Provenance: each value below was estimated by a machine-learned model emulating the named method, and none was calculated or measured. Some random noise has been added.

Surrogate HSE06 predicts the binding energy (drop in energy from two distant neutral defects to one neutral pair) for an adsorbed Cr atom in the first coordination shell of one Ni atom adsorbed on the sheet in monolayer MoSe2 to be 1.6 eV.
Q: What is the surrogate HSE06 binding energy (separated minus paired, all defects neutral) for the first-neighbour pair formed by Co at an interstitial site and one Cu atom in place of a host In atom in In2O3? A: 3.12 eV.
In the case of the B-on-Si substitution at the buried interface of W-covered Si(111) (remark: an idealized interface), the dopant segregation energy from surrogate r2SCAN is -0.3 eV.
The surrogate r2SCAN functional places the best-site segregation energy (interface minus semiconductor interior) for interstitial N at the interface between TaNi2Ga and Si(110) (remark: an idealized interface) at about -1.3 eV.
In this work, the neutral-pair binding energy for monolayer WS2 containing the Si-on-S substitution and the Ru adatom as nearest neighbours at the surrogate HSE06 level is about 3.0 eV.
The predicted defect-pair binding energy (all species neutral, positive for attraction) for Cl at an interstitial site and substitutional Se on the O site side by side in SnO2 (P42/mnm), using surrogate HSE06, is 0.81 eV.
Property: work of separation (relaxed, with the impurity staying on whichever surface gives the lower energy); system: TiN(001) on B-type pentoxide-type Nb2O5(111) with B at 0.59 monolayer coverage trapped beneath the film (remark: not checked against measurements); surrogate r2SCAN value: 0.8 J/m².
Method: surrogate HSE06; property: binding energy; structure: N on the O sublattice with a single P atom replacing Zn as its nearest neighbour in ZnO (remark: all defects neutral); value: 3.1 eV.
The short answer is that the surrogate HSE06 pair binding energy for the O vacancy and the Sr-on-Ti substitution on neighbouring sites in anatase TiO2 (remark: all defects neutral) is 5.3 eV.
If surrogate HSE06 is used for interstitial Ag as a nearest neighbour of the Ag interstitial in germanium (remark: all defects neutral), the resulting pairwise binding energy is 0.84 eV.
The surrogate r2SCAN relaxed work of separation for the Au(001)/scheelite-type CaWO4(001) interface after the addition of O impurities at 1.3e15 cm⁻² (remark: not checked against measurements) is 0.0 J/m2.
